Approximate values from a learned model for known or invented materials:

Ag5GeVO7 (P21) by ML-r²SCAN => valence-band hole effective mass 2.57 m0
orthorhombic Mg<sub>5</sub>In<sub>2</sub>Ag<sub>7</sub>Sn<sub>4</sub>Pd<sub>4</sub> (Ima2) by ML-r²SCAN => bulk elastic modulus 85 GPa
Sc5GaSi2 (I4/mcm), (310) surface by ML-GGA-PBEsol => vacuum work function 3.56 eV
ZrReSi (Fm-3m) by ML-r²SCAN => shear modulus 64 GPa
monoclinic Mn<sub>2</sub>Pd<sub>8</sub>Bi (C2/m) by ML-r²SCAN => shear modulus 43.7 GPa
amorphous silicon strontium calcium boron oxynitride (Sr/(Si+Sr+Ca+B) = 0.21, Ca/(Si+Sr+Ca+B) = 0.15, B/(Si+Sr+Ca+B) = 0.1, N/(N+O) = 0.28) by ML-r2SCAN with HSE06's shift (remark: a learned potential made the glass; this method failed a lab check) => predicted optical gap E<sub>opt</sub> from Tauc extrapolation 5.20 eV
Fe deposited on a-HfO<sub>2</sub> by ML-r²SCAN (remark: a learned potential made the glass) => unrelaxed work of adhesion 2.38 J/m2
monoclinic beryllium aluminate (P2<sub>1</sub>/m), C-for-O substitution by ML-r2SCAN with HSE06 band edges (remark: further charges may be stable) => E(0/−) - E<sub>VBM</sub> 3.39 eV
(001)-oriented monoclinic Al<sub>8</sub>Ga<sub>12</sub>Ir<sub>5</sub>Rh<sub>10</sub> surface (C2/m) by ML-RPBE => RPBE-calculated hydrogen adsorption energy ΔE_H* -0.31 eV
HgTl2 (I4/mmm) by ML-r²SCAN (remark: without LO-TO splitting) => highest-frequency Γ mode without LO–TO splitting 105 cm-1
Nd3SbTa2 (Immm) by ML-r²SCAN => bulk elastic modulus 70 GPa
HoIr2Si2 (I4/mmm) by ML-r²SCAN => electron-phonon resistivity at 300 K 18.1 μΩ·cm